Machine-learning estimates, not calculations

Q: What does ML-HSE give for the (Cl_{O} + Nb_{Sn}) complex in tetragonal tin monoxide?
A: The binding energy Eb (neutral defects, > 0 is attractive) is -0.27 eV.

Q: What does estimated HSE give for diffusion of interstitial Zr in gallium nitride (GaN) (2+ charge state)?
A: The migration barrier is 1.86 eV.

Task: estimate the ML-HSE result for the (Cuᵢ + Siᵢ) complex in silicon (Si) (remark: shallow levels aren't counted).
Answer: (+1/0) thermodynamic transition level above the valence band edge 0.46 eV

Q: What does surrogate HSE give for Mg on Y's site next to interstitial Na in cubic Y2O3 [Ia-3]?
A: The binding energy Eb (neutral defects, > 0 is attractive) is 5.22 eV.

Task: estimate the ML-predicted HSE result for vacancy-mediated Br diffusion on the O sublattice in gallium(III) oxide (Ga₂O₃) [C2/m, No. 12] (β-phase, 3+ charge state).
Answer: migration barrier 2.09 eV

Q: What does ML-estimated r²SCAN give for vacancy-mediated C diffusion on the Au sublattice in gold (Au)?
A: The migration barrier is 0.68 eV.

Q: What does surrogate HSE give for the (Ag_{Zn} + P_{Zn}) complex in zinc-blende ZnS (remark: shallow levels aren't counted)?
A: The (0/-2) thermodynamic transition level above the valence band edge is 2.73 eV.

Q: What does estimated HSE give for B on C's site next to Br on Si's site in 4H-SiC [P63mc]?
A: The binding energy Eb ((B_{C}-Br_{Si})⁺² formed from B_{C}⁻¹ + Br_{Si}⁺³, > 0 is attractive) is 2.74 eV.

Task: estimate the ML-predicted HSE result for Be on Al's site next to interstitial Ni in α-Al2O3 [R-3c] (remark: shallow levels aren't counted).
Answer: (+2/+1) thermodynamic transition level above the valence band edge 1.24 eV

Task: estimate the ML-estimated HSE result for diffusion of interstitial W in hafnia (HfO₂) [P2₁/c, No. 14] (monoclinic, 1+ charge state).
Answer: migration barrier 3.06 eV

Task: estimate the ML-estimated HSE result for the (Sc_{Al} + Fᵢ) complex in rhombohedral LAO [R3̄c, No. 167].
Answer: binding energy Eb (Fermi level at the conduction band minimum, > 0 is attractive) 0.46 eV

Q: What does ML-estimated r²SCAN give for diffusion of interstitial S in gallium phosphide (GaP) (neutral charge state)?
A: The migration barrier is 1.01 eV.

Task: estimate the ML-estimated r²SCAN result for diffusion of interstitial Mo in germania (GeO₂) [P4₂/mnm, No. 136] (rutile, 6+ charge state).
Answer: migration barrier 1.74 eV

Task: estimate the ML-predicted r²SCAN result for diffusion of interstitial Be in silica (SiO₂) [P3₂21, No. 154] (α-quartz, neutral charge state).
Answer: migration barrier 1.27 eV

Q: What does ML-predicted HSE give for Ni on Zr's site next to interstitial vanadium (V, which isn't a vacancy) in monoclinic ZrO2 [P21/c]?
A: The binding energy Eb ((Ni_{Zr}-vanadiumᵢ)⁺¹ formed from Ni_{Zr}⁻² + vanadiumᵢ⁺³, > 0 is attractive) is 2.41 eV.

Q: What does estimated HSE give for the (C_{Se} + N_{Se}) complex in zinc selenide (ZnSe)?
A: The binding energy Eb ((C_{Se}-N_{Se})⁻² formed from C_{Se}⁻¹ + N_{Se}⁻¹, > 0 is attractive) is -0.22 eV.

Q: What does estimated HSE give for the (Si_{O} + Hᵢ) complex in HZO (HfZrO₄) [Pc, No. 7] (compositionally ordered alloy)?
A: The binding energy Eb ((Si_{O}-Hᵢ)⁺¹ formed from Si_{O}⁰ + Hᵢ⁺¹, > 0 is attractive) is 1.03 eV.

Q: What does surrogate r²SCAN give for diffusion of interstitial Ta in zirconium silicate (ZrSiO₄) [I4₁/amd, No. 141] (zircon-type, 1+ charge state)?
A: The migration barrier is 0.88 eV.

Task: estimate the ML-estimated HSE result for F on As's site next to interstitial Fe in zinc-blende GaAs [F-43m].
Answer: binding energy Eb (neutral defects, > 0 is attractive) 0.82 eV

Q: What does ML-estimated HSE give for the (Cd_{In} + Sr_{In}) complex in bixbyite indium(III) oxide [Ia3̄, No. 206] (remark: shallow levels aren't counted)?
A: The (-1/-2) thermodynamic transition level above the valence band edge is 1.39 eV.

Q: What does surrogate HSE give for the (Mg_{W} + Fᵢ) complex in 2H-tungsten disulfide [P6₃/mmc, No. 194]?
A: The binding energy Eb (Fermi level in the middle of the gap, > 0 is attractive) is 0.18 eV.

Task: estimate the ML-estimated HSE result for the (Zn_{Mg} + Mnᵢ) complex in magnesium oxide (MgO).
Answer: binding energy Eb (Fermi level in the middle of the gap, > 0 is attractive) 0.55 eV

Task: estimate the surrogate HSE result for diffusion of interstitial Ni in germanium (Ge) (1+ charge state).
Answer: migration barrier 0.18 eV

Q: What does surrogate HSE give for the (Ta_{Mo} + Zr_{Mo}) complex in 2H-molybdenum disulphide [P6₃/mmc, No. 194]?
A: The binding energy Eb ((Ta_{Mo}-Zr_{Mo})⁻¹ formed from Ta_{Mo}⁻¹ + Zr_{Mo}⁻² + 2 h⁺, > 0 is attractive) is -0.16 eV.

Q: What does surrogate r²SCAN give for vacancy-mediated As diffusion on the Ti sublattice in titanium disilicide (TiSi₂) [Fddd, No. 70] (C54)?
A: The migration barrier is 3.74 eV.

Task: estimate the ML-estimated HSE result for the (Ta_{Sn} + W_{Sn}) complex in rutile tin dioxide (remark: shallow levels aren't counted).
Answer: (+2/+1) thermodynamic transition level above the valence band edge 2.32 eV

Task: estimate the ML-estimated HSE result for the (As_{N} + Se_{N}) complex in aluminum nitride (AlN).
Answer: binding energy Eb ((As_{N}-Se_{N})⁺³ formed from As_{N}⁺² + Se_{N}⁺¹, > 0 is attractive) -0.4 eV

Task: estimate the estimated HSE result for Al on Hf's site next to W on Si's site in HfSiO4 [I41/amd] (remark: shallow levels aren't counted).
Answer: (+2/+1) thermodynamic transition level above the valence band edge 0.02 eV

Q: What does ML-estimated HSE give for C on Zn's site next to interstitial Cu in wurtzite ZnO [P63mc] (remark: shallow levels aren't counted)?
A: The (+4/+3) thermodynamic transition level below the conduction band edge is 2.22 eV.

Task: estimate the estimated HSE result for Zr on B's site next to a vacancy of As in cubic BAs [F-43m] (remark: shallow levels aren't counted).
Answer: (+1/0) thermodynamic transition level above the valence band edge 0.52 eV

Task: estimate the ML-r²SCAN result for diffusion of interstitial P in STO (SrTiO₃) [I4/mcm, No. 140] (tetragonal, 3+ charge state).
Answer: migration barrier 1.7 eV

Task: estimate the ML-estimated HSE result for the (Mg_{W} + Fᵢ) complex in 2H-tungsten diselenide (remark: shallow levels aren't counted).
Answer: (0/-1) thermodynamic transition level below the conduction band edge 1.32 eV